compound	space group	functional	remark	result
YNi₃/c-BN (110) Schottky contact	-	ML-r2SCAN with HSE06 band edges	this method failed a lab check	electron barrier 2.55 eV
tetragonal Ba₄As₂O (001) contacted by cubic Fe (110)	-	ML-r2SCAN+rVV10 with HSE06 band edges	this method failed a lab check	electron barrier -0.06 eV
ordered Ba₁.₅Ca₀.₅Sb	Immm, no. 71	ML-r²SCAN	-	shear modulus 15.6 GPa
RbSb₈O₁₄	Pbam, no. 55	ML-r²SCAN	-	predicted band gap 0.07 eV
amorphous Si67Y22Ta11 oxide	-	ML-HSE	a learned potential made the glass	predicted gap with tail states 5.44 eV
LaMgGa₆	Pmm2, no. 25	ML-r2SCAN+rVV10	-	bulk modulus 64 GPa
Ti₂Ni₄Zn₃	C2/m, no. 12	ML-r²SCAN	-	bulk modulus 166 GPa
Ta3Sn on CdSe(0001)	-	ML-r²SCAN	-	interface energy 0.51 J/m²